# Properties predicted by machine learning for possibly hypothetical materials

ML-r2SCAN+rVV10 with HSE06 band edges gives a Pm_Cd center in CaCd₂Te₃ (calcium cadmium telluride) (space group Cc) (at the chemical potential limit most favorable to the defect) (remark: further charges may be stable) a formation energy ΔEf with the Fermi level at the center of the bandgap of 1.1 eV.
ML-r2SCAN with HSE06 band edges predicts that a C_P center in ZnGeAsP (space group Cc) (remark: further charges may be stable) has an acceptor ionization energy (0/-1) of 0.0 eV.
ML-DFT (r2SCAN) predicts that Th6Mn9Zn2Cr3Ru6 (space group P-42m) has an estimated bandgap of 0.0 eV.
ML-RPBE gives the intermetallic Ba₂AuSn (113) surface (space group P4/mmm) a ΔE_N (RPBE) of 0.6 eV.
ML-r2SCAN+rVV10 with HSE06 band edges predicts that P-3m1 BaMg₂Bi₂(0001) deposited on P6₃/mmc InSe(0001) has a valence-band edge of BaMg₂Bi₂ above that of InSe of 1.8 eV.
ML-r2SCAN+rVV10 gives Pb(001) on La-ended La2SiO5(010) (X1 oxyorthosilicate structure) (remark: this method failed a lab check) a work of separation of 0.5 J/m².
ML-hybrid DFT (HSE06) predicts that KCdO3 (space group C2/c) has an estimated bandgap of 3.1 eV.
ML-HSE06 with spin–orbit coupling gives In0.625Al0.375As/In0.0625Al0.9375P0.5625Sb0.4375 on GaAs(001) (remark: this method failed a lab check) a valence-band edge of In₀.₆₂₅Al₀.₃₇₅As above that of In₀.₀₆₂₅Al₀.₉₃₇₅P₀.₅₆₂₅Sb₀.₄₃₇₅ of 0.0 eV.
ML-HSE06 with spin–orbit coupling gives the Al₀.₁₈₇₅Ga₀.₈₁₂₅As/Al₀.₆₂₅Ga₀.₃₇₅P interface on InP(110) (remark: this method failed a lab check) a valence-band edge of Al₀.₁₈₇₅Ga₀.₈₁₂₅As above that of Al₀.₆₂₅Ga₀.₃₇₅P of 0.5 eV.
ML-r2SCAN+rVV10 with HSE06 band edges predicts that Fm-3m Ag(111) on Fm-3m BaS(100) (remark: this method failed a lab check) has an n-type Schottky barrier of 0.8 eV.
ML-r2SCAN+rVV10 predicts that Sc₂TlPtC₂ (scandium thallium platinum carbide) (space group P2₁/c) has a shear modulus μ of 50 GPa.
ML-DFT (r2SCAN) predicts that Fe₁₀Sn₃Ge₂Pt₆ (space group Cmmm) has an intraband plasma frequency of 4.2 eV.
ML-r2SCAN with HSE06's shift gives amorphous In64Ga24W12 oxide (remark: a learned potential made the glass; this method failed a lab check) an estimated Tauc gap energy ET of 3.1 eV.
ML-DFT (r2SCAN) predicts that intermetallic CaPd₂InGa (space group P4/nmm) has an intraband plasma frequency of 5.2 eV.
ML-hybrid DFT (HSE06) predicts that Mn₂TiO₄ (manganese orthotitanate) (space group Imma) has an estimated bandgap of 1.8 eV.
ML-r2SCAN+rVV10 gives ZnAl₄P₄S (space group P3m1) a shear modulus μ of 47 GPa.
ML-r2SCAN+rVV10 gives Pt(111) bonded to LaAlO₃(10−10) (rhombohedral perovskite structure) (remark: this method failed a lab check) a work of separation of 1.1 J/m².
ML-DFT (r2SCAN) gives LiH3As2O7 (space group P-1) an ε(0) of 6.0.
ML-r2SCAN+rVV10 with HSE06 band edges gives a P4₂/mnm MoO₂(100) contact to C2/c CaAl₄O₇(11-1) (remark: this method failed a lab check) an n-type Schottky barrier of 3.3 eV.
ML-DFT (r2SCAN) predicts that PbBiF7 (space group P21/m) has a formation energy per atom of -2.3 eV per atom.
an ML model of a learned potential predicts that amorphous Si57La36Mg7 oxide has a mass density (ρ) of 4.0 g cm⁻³.
ML-PBEsol with spin–orbit coupling gives Ba4P3 (space group I-43d) a bulk resistivity at room temperature of 229 μΩ·cm.
ML-HSE06 with spin–orbit coupling gives GaAs/In0.125Al0.75Ga0.125P0.8125Sb0.1875 on GaAs(001) (remark: this method failed a lab check) a valence-band edge of GaAs above that of In₀.₁₂₅Al₀.₇₅Ga₀.₁₂₅P₀.₈₁₂₅Sb₀.₁₈₇₅ of 0.4 eV.
ML-DFT (r2SCAN) predicts that Ga in the Ag matrix (T = 400 K) has a free energy of grain boundary segregation of -0.2 eV.